Estimates for ideal, clean interfaces

We ran ML-estimated r2SCAN+rVV10 on a pyrite-type CuS₂(100)/anti-PbCl2-type Cs₂S(001) stack (remark: this method failed a lab check: work of separation) and found that its interfacial work of separation is 0.5 J m⁻².

When a CsCl-type ThTe(110)/hexagonal LiO(0001) stack is calculated with ML-estimated r2SCAN+rVV10 (remark: this method failed a lab check: work of separation), the interfacial work of separation is 5.9 J m⁻².

We ran ML-estimated r2SCAN+rVV10 on a Zn(0001) coating on HfSi(210) (FeB type) (remark: this method has passed no lab check, and failed one on pairs that react) and found that its interfacial work of separation is 1.9 J m⁻².

When P-6m2 WC(11-20) on Cmcm Ca3VN3(001) is calculated with ML-estimated r2SCAN+rVV10 (remark: this method failed a lab check: work of separation), the interfacial work of separation is 2.6 J m⁻².